Rough figures, taken from calculations and perturbed at random.

For the binding energy (neutral pair from neutral constituents, isolated defects minus complex) of N(O)-Ti(Ga) in monoclinic gallium sesquioxide, approximate DFT-HSE06 yields about 1.50 eV.
We report the approximate DFT-r2SCAN dopant energy at the interface relative to that in bulk In₀.₅Al₀.₅As for Bi_As or Bi_P at the In₀.₅Al₀.₅As/InP(001) interface (0.72×10¹⁴ per cm²) as -0.2 eV.
Result for In(Ga)-S(O) in beta-gallium sesquioxide (C2/m), approximate DFT-HSE06 level, metastable (2+/3+) level's depth below the conduction band minimum: about 3.6 eV.
With approximate DFT-HSE06, the barrier to long-range migration in three dimensions for diffusion of interstitial He in zincblende cadmium(II) telluride (q=0) is about 0.6 eV.
Result for Sb in place of Ge or Si at the interface of Si on Si0.75Ge0.25(001) (1.66×10¹⁴ per cm²) (remark: the alloy is an ordered stand-in), approximate DFT-r2SCAN level, partitioning energy (bulk Si minus bulk Si₀.₇₅Ge₀.₂₅): about -0.02 eV.
For the electron Schottky barrier shift Δφ_Bn of sample 6 of the Si/amorphous Ti₀.₅₀Si₀.₅₀ junction with Si replaced by Ga at site 1 of the film (neighbour shell of 2 Ti and 4 Si), approximate r²SCAN (Ansatz, on VASP's structure) yields about 0.2 eV.
Applied to Sn substituting for Ge or Si at the interface between Si₀.₅Ge₀.₅ and the Ge(001) substrate (1.55×10¹⁴ per cm²) (remark: the alloy is an ordered stand-in), approximate DFT-HSE06 gives the E_seg (from bulk Ge) as about -0.07 eV.
What does approximate DFT-HSE06 give for the E_seg (from bulk Si) of Sb in place of Ge or Si at the interface of Ge on Si(001) (1.69×10¹⁴ per cm²)? 0.07 eV.
Q: What is the approximate DFT-r2SCAN dopant energy at the interface relative to that in bulk AlAs for Fe_Al or Fe_Ga at the AlAs/GaAs(001) interface (1.56×10¹⁴ per cm²)? A: about 0.0 eV.
The approximate DFT-HSE06 functional places the binding energy (Fermi energy at mid-gap, isolated defects minus complex) for N(O)-V(O) in hexagonal lanthanum sesquioxide (P-3m1) (remark: a level of N_O–v_O may be missing) at -0.1 eV.
The approximate DFT-r2SCAN prediction for the activation barrier for 3D migration (upper bound) of diffusion of interstitial N in ordered crystalline indium gallium zinc oxide (q=+3) is about 1.75 eV.
Q: What is the approximate HSE06+SOC VBM of the first layer relative to the second layer for Zn₀.₈₁₂₅Cd₀.₁₈₇₅S₀.₇₅Se₀.₂₅/ZnMgSe (68.75% Zn) on GaAs(001)? A: about -0.03 eV.
In this work, the metastable donor ionization energy (0/+) for Ga(Mg)-Hᵢ in B1 magnesium monoxide at the approximate DFT-HSE06 level is 2.99 eV.
